* amorphous SiO₂/HfO₂ with a dipole layer of Yb oxide: ML-DFT-r2SCAN (remark: a learned potential made the glass; this method failed a lab check; the HfO2 is largely crystalline) threshold shift -0.253 V
* amorphous SiO₂/HfO₂ interface modified by an oxide layer of 50 at.% Te and 50 at.% V on a cation basis: ML-DFT-r2SCAN (remark: a learned potential made the glass; this method failed a lab check; the HfO2 is largely crystalline) threshold shift -0.665 V